Output of a DFT surrogate for real and hypothetical materials:

Mn2TiO4 in C2/m by ML-r²SCAN+U → G 50 GPa
Ga3AsS3 in Pmn21 by ML-hybrid DFT (HSE06) → estimated Eg 2.1 eV
cubic LaRh2(110) contact on cubic CdS(100) by ML-r²SCAN+rVV10 with HSE06 band edges (remark: this method failed a lab check) → n-type Schottky barrier height 0.3 eV
FeIrGe5Te in C2/m by ML-DFT (PBEsol) → estimated Eg 0.0 eV
Gd3InN in Pm-3m, interchange of one In atom and one Gd atom, charge: 0 by ML-DFT (r2SCAN) → antisite pair formation energy (nearby sites) 4.5 eV
Ca2RuAgO in P4/mmm by ML-DFT (r2SCAN) → estimated Eg 0.0 eV
HgC4N2H4I2 in Imma by ML-r²SCAN+rVV10 → hole eff. mass 1.2 mₑ
BaSbPd16 in I4/mmm by ML-DFT (r2SCAN) → plasma energy 3.1 eV
AgGe2F11 in I4/mcm by ML-DFT (r2SCAN) → CBM effective mass 4 mₑ
Rb3YV2O8 in Pnnm by ML-hybrid DFT (HSE06) → electronic contribution to the dielectric constant 3.0
KNd2CuS4 in C2/c by ML-DFT (r2SCAN) → G 30 GPa
SrCu2NiGe4O12 in P21 by ML-DFT (r2SCAN) → electronic contribution to the dielectric constant 3.7
ScP2O7 in R3c by ML-DFT (r2SCAN) → hole eff. mass 6 mₑ
Zr2Mn3Ge in C2/m, (001) surface by an ML model of the study of adsorption in HSE06 (starting from r²SCAN's structures) → DFT-HSE06 adsorption energy of atomic oxygen -2.4 eV
Co host with Sn solute at T = 650 K by ML-DFT (r2SCAN) → grain-boundary segregation free energy ΔG_seg -0.6 eV
MgLaMnN4 in P21/m by ML-DFT (r2SCAN) → CBM effective mass 1.7 mₑ